1. amorphous (Ta2O5)0.479(Sc2O3)0.231(HfO2)0.222(SiO2)0.068: ML-r2SCAN with HSE06's shift (remark: a learned potential made the glass; this method failed a lab check) predicted E_Tauc 4.9 eV
2. amorphous Ir39Ge39Ti22 oxide: ML-r2SCAN with HSE06's shift (remark: a learned potential made the glass; this method failed a lab check) predicted E_Tauc 3.9 eV
3. amorphous Sn48S36Se16: ML-r2SCAN with HSE06's shift (remark: a learned potential made the glass; this method failed a lab check) predicted E_Tauc 0.9 eV
4. amorphous Si67Al16B9Y8 oxynitride with 20% N: ML-r2SCAN with HSE06's shift (remark: a learned potential made the glass; this method failed a lab check) predicted E_Tauc 5.6 eV